# Neural-network predictions (not calculations)

- HgMg2S3 in No. 36: ML-HSE06 with spin-orbit coupling where it matters, over all directions effective mass of electrons 0.28 m₀